Machine-learning estimates for real and hypothetical materials (not first-principles results).

Compound & Symmetry & Theory & Energy of formation [eV/atom] \\
\hline
In5Ru2Zr4 & P2/m, No. 10 & ML-DFT-r2SCAN & -0.5 \\
ordered In2.5Al0.5O2 & P-3m1, No. 164 & ML-DFT-r2SCAN & -1.5 \\
Ti7C6N & Immm & ML-DFT-r2SCAN & -1.1 \\
FeLi2GdO4 & P-3m1, No. 164 & ML-r2SCAN+U & -2.5 \\
C11H14CuN4O7 & P-1, No. 2 & ML-r2SCAN+rVV10 & -0.4 \\
ordered LiSb0.5As0.5 & I41/amd, No. 141 & ML-DFT-r2SCAN & -0.5 \\
C15H9O & Fdd2, No. 43 & ML-r2SCAN+rVV10 & 0.0 \\
Rh3Cd3Ba4O13 & C2221, No. 20 & ML-DFT-r2SCAN & -1.8 \\
C9H6FNO2 & P21/c, No. 14 & ML-HSE06+D3 & -0.3 \\
Sc3ZrHfKN6 & P1, No. 1 & ML-DFT-r2SCAN & -1.9 \\
P2TeSe2 & C2/m, No. 12 & ML-r2SCAN+rVV10 & 0.0 \\
ZrNi6Pt & P4/mmm & ML-DFT-r2SCAN & -0.2 \\